Surrogate-model predictions

Formula	System	Theory	Remark	(1+/2+) defect level above the top of the valence band [eV]
wurtzite gallium nitride	complex formed by a K dopant on a Ga site and a native N interstitial (K_{Ga}–N_{i})	surrogate HSE06 hybrid DFT	shallow levels aren't counted	0.22